Estimates, from a fitted model

compound | ML-estimated bandgap [electron volts]
Al$_{0.3}$Ga$_{0.7}$Br$_3$ is 4.50
SrCdGeSe4 is 2.45
CoMn(GeO3)2 is 2.99
Na2CdGe2O6 is 3.86
BaHgSnTe$_4$ is 1.17
Li$_3$Ni$_3$In$_4$P$_3$Se$_{18}$ is 1.50
ZnSe0.9Te0.1 is 2.44
KFe$_{0.96}$Pb$_{0.04}$Se$_2$ is 0.91
Cs$_2$SnI$_{5.5}$Br$_{0.5}$ is 1.24
Cu$_2$Sn$_{0.18}$Si$_{0.82}$S$_3$ [#9] is 1.96
CrSiO2 is 1.70
CuSb$_2$SO$_7$ is 2.32
AgGeSbO$_5$ is 2.76
BaSrSnSe$_4$ is 2.17
K0.2Rb0.3GePb1.75S4 is 2.07
TiCdO$_{2.85}$S$_{0.15}$ is 3.08